Rough figures, taken from calculations and perturbed at random

The B_C–v_Si center in 4H-SiC [P6₃mc] was studied in approximate HSE06 hybrid DFT (remark: B_C–v_Si(0) can rearrange into a lower defect; B_C–v_Si(-1) can rearrange into a lower defect; B_C–v_Si can rearrange into a lower defect), where its (0/−1) thermodynamic transition level above the valence band edge equals 1.14 eV.

Ga on Si's site next to Ga on Si's site in diamond cubic Si [Fd-3m] was studied in approximate HSE06 hybrid DFT, where its (0/−1) thermodynamic transition level above the valence band edge equals 0.44 eV.